At the ML-r2SCAN with HSE06 band edges level, a phosphorus-on-selenium substitution (P_Se) in tetragonal Be₂TeSe in #122 (remark: further charges may be stable) shows a trap level Et − Ev (0/+) of 0.06 eV.

According to ML-r2SCAN+U, MgFe3Mn2V(PO4)6 in P1 has an effective mass (holes) of 13.6 m_e.

At the ML-r2SCAN meta-GGA level, the (011̄2) facet of rhombohedral silver vanadium trioxide (AgVO₃) in #167 shows an ionization potential (IP) of 6.48 eV.

At the ML-r2SCAN meta-GGA level, the tetragonal SnS₂O₅(001) surface in #107 shows an ionization potential (IP) of 6.22 eV.

At the ML-r2SCAN meta-GGA level, monoclinic Bi₃In₂Sr₃ in #7 shows a ΔHf of -0.76 eV per atom.

At the ML model of a dielectric-dependent hybrid + spin-orbit coupling level, the PbTiO₃/LaAlₓSc₁₋ₓO₃ (x = 0.75) heterojunction, pseudomorphic on SrSnO₃(001) (remark: this method failed a lab check) shows a valence band offset Ev(PbTiO₃) − Ev(LaAl₀.₇₅Sc₀.₂₅O₃) of 1.09 eV.

According to ML-HSE06 + spin-orbit coupling, In0.875Ga0.125As/Al0.5Ga0.5As0.25Sb0.75 on GaAs(001) (remark: this method failed a lab check) has a valence band offset Ev(In₀.₈₇₅Ga₀.₁₂₅As) − Ev(Al₀.₅Ga₀.₅As₀.₂₅Sb₀.₇₅) of -0.41 eV.

According to ML-r2SCAN meta-GGA, the hexagonal MoBe₄N₄(213̄0) surface in #186 (from the bulk band edges) has an ionization potential (IP) of 4.18 eV.